crystal & symmetry & method & result \\
\hline
Bi6Dy2O21Sn3Sr3 & No. 2 & ML-r2SCAN shifted to the HSE06 gap with spin–orbit coupling & Abbe coefficient 17.4 \\
AuBiRh & No. 216 & ML-r2SCAN & DOS at the Fermi level (SOC included) 0.70 per eV per atom \\
As3Se4 & No. 12 & ML-r2SCAN+rVV10 & C66 19.4 GPa \\
O12P4RbYb & No. 15 & ML-r2SCAN shifted to the HSE06 gap & index of refraction at 589 nm 1.51 \\
C3N6Rh2 & No. 167 & ML-r2SCAN & vibrational free energy at 200 K 107.2 meV atom⁻¹ \\
SrBi4Ti4O15 (SBTi) & No. 12 & ML-HSE06 & estimated minimum direct band gap 3.77 eV \\
Ag9Nb2V & No. 123 & ML-r2SCAN & solar absorptivity of the opaque material 34.9 % \\
AuFe2Pb12PtY15 & No. 64 & ML-r2SCAN & reflectivity (450 nm) 47.0 % \\